Estimates, from a fitted model

# ML-estimated C11 [gigapascals]; ML-estimated Vickers hardness H_V [GPa]
Ti<sub>0.52</sub>Ta<sub>0.48</sub> | 174 3.17
Cu<sub>2.9492</sub>Al<sub>0.3635</sub>Ga<sub>0.5453</sub>Be<sub>0.142</sub> | 170 5.8
K<sub>3</sub>Na<sub>2</sub>Re<sub>4</sub>O<sub>15</sub> | 54 2.35
Ti<sub>1.8</sub>Mn<sub>1.2</sub> (space group P6<sub>3</sub>/mmc) | 193 6.9
Al<sub>1.9</sub>Pt<sub>2.1</sub> | 300 7.5
SmRu<sub>4</sub>Sb<sub>12</sub> | 175 4.66
Be2SiSe4 | 91 4.47
Ca<sub>0.85</sub>Rh<sub>0.15</sub>Si<sub>2</sub> | 128 6.1